Estimated by a model fitted to DFT

* P42/nmc Nb4O5(201) on P63/mmc Pt2Si3(0001): ML-predicted r2SCAN+rVV10 work per unit area to separate the interface into two free surfaces 1.96 J/m2
* Hf(0001) on an YPt₃(110) substrate: ML-predicted r2SCAN+rVV10 work per unit area to separate the interface into two free surfaces 5.48 J/m2
* P63mc CdS(0001)B on P-3m1 Mg3Sb2(0001): ML-predicted r2SCAN+rVV10 work per unit area to separate the interface into two free surfaces 1.16 J/m2
* P-3m1 ZrTe2(0001) on Pm-3m TbZn(110): ML-predicted r2SCAN+rVV10 work per unit area to separate the interface into two free surfaces 1.36 J/m2
* Li₂Se(110) on a Lu₂WO₆(001) substrate: ML-predicted r2SCAN+rVV10 work per unit area to separate the interface into two free surfaces 1.01 J/m2
* Sn(100) on a CoGe(001) substrate: ML-predicted r2SCAN+rVV10 work per unit area to separate the interface into two free surfaces 2.61 J/m2
* TiIr₃(100) on a Hf₅Te₄(110) substrate: ML-predicted r2SCAN+rVV10 work per unit area to separate the interface into two free surfaces 2.79 J/m2
* δ-NbN(100) on a Ga₂S₃(010) substrate: ML-predicted r2SCAN+rVV10 (remark: this method failed a lab check: work of separation) work per unit area to separate the interface into two free surfaces 0.96 J/m2
* AcH₂(110) on a CaCd₂Sb₂(0001) substrate: ML-predicted r2SCAN+rVV10 (remark: this method failed a lab check: work of separation) work per unit area to separate the interface into two free surfaces 1.21 J/m2
* hexagonal MoS₂(0001) on a BiGaO₃(010) substrate: ML-predicted r2SCAN+rVV10 work per unit area to separate the interface into two free surfaces 0.25 J/m2
* ThOTe(001) on a ZnSnAs₂(100) substrate: ML-predicted r2SCAN+rVV10 work per unit area to separate the interface into two free surfaces 0.37 J/m2
* Au(110) on a Ba₃SiO₅(001) substrate: ML-predicted r2SCAN+rVV10 (remark: this method failed a lab check: work of separation) work per unit area to separate the interface into two free surfaces 0.92 J/m2